Machine-learning estimates, not calculations

Ni2B (101) [I4/mcm]/Se (10-10) [P3121] interface | ML-predicted r2SCAN+rVV10 (remark: this method failed a lab check: work of separation) | work of separation 2.2 J/m²
Ti (0001)/Mo-terminated SrMoO3 (001) | ML-predicted r2SCAN+rVV10 (remark: this method has passed no lab check, and failed one on pairs that react) | work of separation 4.1 J/m²
VH2 (111) [Fm-3m]/TiO2 (101) [I41/amd] interface | ML-predicted r2SCAN+rVV10 (remark: this method failed a lab check: work of separation) | work of separation 0.9 J/m²
Au (111) [Fm-3m]/CuCl (110) [F-43m] interface | ML-predicted r2SCAN+rVV10 (remark: this method failed a lab check: work of separation) | work of separation 0.9 J/m²